A fitted model's guesses for real and hypothetical materials (not first-principles results):

ML-r²SCAN run on LiGeTe2 (No. 122) finished: highest LO phonon frequency at Γ = 323 cm^-1
ML-r²SCAN run on Al2Cu2O5 (No. 2) finished: highest LO phonon frequency at Γ = 829 cm^-1
ML-r²SCAN run on RuGdO4 (No. 2) finished: highest LO phonon frequency at Γ = 768 cm^-1
ML-r²SCAN run on NbHf3Y2P6O23 (No. 9) finished: highest LO phonon frequency at Γ = 1211 cm^-1
ML-r²SCAN run on ordered Hg0.5Mg0.5O (No. 156) finished: highest LO phonon frequency at Γ = 663 cm^-1
ML-r²SCAN run on tetragonal TiZn2O4 finished: highest LO phonon frequency at Γ = 726 cm^-1
ML-r²SCAN run on In2MgSrO5 (No. 4) finished: highest LO phonon frequency at Γ = 693 cm^-1
ML-r²SCAN run on AlFeTm3S7 (No. 173) finished: highest LO phonon frequency at Γ = 491 cm^-1
ML-r²SCAN run on Bi2ZnF12 (Pmc21) finished: highest LO phonon frequency at Γ = 628 cm^-1
ML-r²SCAN run on BaBi2Pb4S9O3 (I4/m) finished: highest LO phonon frequency at Γ = 580 cm^-1
ML-r²SCAN run on LiSr4FeO10C2 (No. 121) finished: highest LO phonon frequency at Γ = 1532 cm^-1
ML-r²SCAN+rVV10 run on Pb6PdCs5I17Br2 (No. 87) finished: highest LO phonon frequency at Γ = 168 cm^-1